All values below are estimates from a machine-learned model of what the named method would give, not calculations or measurements. Some random noise has been added.

Turning to a substitutional S atom at an interface site in the TiAl3 (D022)/Si(001) stack (remark: an idealized interface), the ML-estimated r2SCAN best-site segregation energy (interface minus semiconductor interior) amounts to -2.0 eV.
For reference, the ML-estimated HSE06 defect binding energy (pair and separate parts all uncharged, positive means bound) for interstitial Mn and Sn substituting for Ga in adjacent positions in the InGaZnO4 (P2/m) lattice is -0.22 eV.
The ML-estimated r2SCAN data give the interfacial segregation energy for ScNiSi on Si(111) with the Hf interstitial at the interface (remark: an idealized interface) as -1.0 eV.
Within ML-estimated HSE06, the neutral complex binding energy for Si with one Mn atom in place of a host Si atom sitting right next to O on a host lattice site comes to about 1.76 eV.
According to ML-estimated HSE06, the full dissociation energy (cost of separating the cluster into a vacancy and individual dopants, all neutral) for a vacancy with two Bi and one Zn on neighbouring lattice sites in Si equals 5.8 eV.
If you need the interface segregation energy for the Mo3Si (A15)/Si(110) heterointerface hosting B at an interstitial site (remark: an idealized interface), ML-estimated r2SCAN gives -3.98 eV.
For the Hf_i defect and La at a site normally held by Si side by side in HfSiO4, the neutral binding energy (referenced to the two isolated neutral defects, positive if pairing is favoured) expected from ML-estimated HSE06 is about 8.2 eV.
For the segregation energy (minimum dopant energy over interface sites minus its energy within the semiconductor) for the Mo_i defect at the junction of HfGe and Si(111) (remark: an idealized interface), the ML-estimated r2SCAN value is -2.9 eV.
The ML-estimated r2SCAN+rVV10 result for the relaxed work of separation of the In(101)/VSi-ended A15-type V3Si(001) stack with an amount of Si equivalent to 0.42 ML between the layers (remark: this method has passed no lab check, and failed one on pairs that react) is 1.63 J/m2.
Evaluating the binding energy (separated minus paired, all defects neutral) for bulk 2H-WSe2 with Sn on the W sublattice sitting right next to one Cl atom in an interstitial position with ML-estimated HSE06 gives 0.5 eV.
